crystal	space group	method	remark	result
KBa₅U₄O₁₅	P6₃/m, no. 176	ML-r²SCAN	-	single-crystal elastic constant C12 69 GPa
Th5Pd	P4/mmm	ML-r²SCAN	-	Poisson's ratio 0.295
NbSiNiRu	Pmmm, no. 47	ML-r²SCAN	-	ε2^inter(1 eV) 35.4
ordered Ga₀.₈₇₅Al₀.₁₂₅As	F4̄3m, no. 216	ML-r2SCAN+rVV10	-	ωLO,max at Γ 363 1/cm
Ca2ScVO6	P4/mmm	ML-r2SCAN+U	-	single-crystal elastic constant C12 89 GPa
CaTe5In7	Imm2	ML-r²SCAN	-	unscreened intraband plasma energy 2.23 eV
Cu3AuO2	R32	ML-r²SCAN	-	frequency of the highest phonon mode 670 1/cm
NiSi₂(111)/cubic GeTe(100) Schottky contact	-	ML-r2SCAN+rVV10 with HSE06 band edges	this method failed a lab check	p-type barrier height -0.11 eV
Zr10InGaBi6	P63mc	ML-r²SCAN	-	real part of the dielectric function at 633 nm 2.8
Li2PbBr6	P-31m	ML-r2SCAN+SOC	-	r2SCAN+SOC band gap 0.96 eV
AuInSe₂	R3̄m, no. 166	ML-r²SCAN	-	electron Fröhlich coupling constant 0.52
Mn₂Te₃O₈	C2/m, no. 12	ML-r2SCAN+U and HSE06	-	infrared intensity sum 9683 km/mol
Na₂Pt₂Si₂O₉	P1̄, no. 2	ML-r²SCAN	-	energy of cohesion 5.07 eV per atom
RbNi(CN)₂Cl	I4/mmm, no. 139	ML-r2SCAN+SOC	-	spin splitting of the conduction band 0.0 meV
V₄OF₁₁	P1, no. 1	ML-r2SCAN+U	-	bulk modulus B 28 GPa
BaRu₂Bi₅F₂₂	Fmmm, no. 69	ML-r²SCAN	-	ωLO,max at Γ 562 1/cm